Estimated by a model fitted to DFT

I4/mmm tungsten disilicide (110)/Cmc21 dicesium trisulfide (110) interface by estimated r2SCAN+rVV10 (remark: this method failed a lab check: work of separation) => ideal work of separation 0.79 J m⁻²
Fm-3m cobalt(II) oxide (100)/I-42m Cu2HgSiTe4(001) interface by estimated r2SCAN+rVV10 => ideal work of separation 0.88 J m⁻²
I4/mmm krypton difluoride (101)/Pnma thorium diselenide (100) interface by estimated r2SCAN+rVV10 => ideal work of separation 2.17 J m⁻²
Pm-3m LaCd(100)/I-42d copper indium sulfide (101) interface by estimated r2SCAN+rVV10 (remark: this method failed a lab check: work of separation) => ideal work of separation 2.47 J m⁻²
Pbam Y4C5(100)/Pm-3m nickel monoaluminide (111) interface by estimated r2SCAN+rVV10 => ideal work of separation 2.01 J m⁻²
Fm-3m strontium sulfide (100)/I-4 zinc indium telluride (100) interface by estimated r2SCAN+rVV10 => ideal work of separation 0.31 J m⁻²
C2/m Nb2Se(001) on P4/mmm TiAl(101) by estimated r2SCAN+rVV10 => ideal work of separation 1.86 J m⁻²
Fm-3m vanadium dihydride (111)/R-3m CaGa2As2(10-14) interface by estimated r2SCAN+rVV10 (remark: this method failed a lab check: work of separation) => ideal work of separation 0.84 J m⁻²
P4/mmm Ba2Nb5O9(001) on Pnma Nb2C(201) by estimated r2SCAN+rVV10 => ideal work of separation 2.88 J m⁻²
Fd-3m zinc gallate (111)/Fddd silver selenate (001) interface by estimated r2SCAN+rVV10 => ideal work of separation 1.46 J m⁻²
Im-3m vanadium(100)/P63/mmc tantalum disulfide (0001) interface by estimated r2SCAN+rVV10 => ideal work of separation 3.15 J m⁻²
P42/mnm chromium dioxide (100)/P6/mmm tantalum diboride (10-11) interface by estimated r2SCAN+rVV10 => ideal work of separation 2.16 J m⁻²
P63/mmc lithium phosphide (0001)/R-3m copper indium oxide (11-20) interface by estimated r2SCAN+rVV10 => ideal work of separation 1.42 J m⁻²
Fm-3m manganese selenide (100)/P21/c lanthanum tantalate (100) interface by estimated r2SCAN+rVV10 => ideal work of separation 1.03 J m⁻²
R-3m diyttrium carbide (0001)/Pm-3m Na3OCl(110) interface by estimated r2SCAN+rVV10 (remark: this method failed a lab check: work of separation) => ideal work of separation 0.36 J m⁻²
P6/mmm YGa2(10-11)/P-62m palladium silicide (11-21) interface by estimated r2SCAN+rVV10 => ideal work of separation 2.47 J m⁻²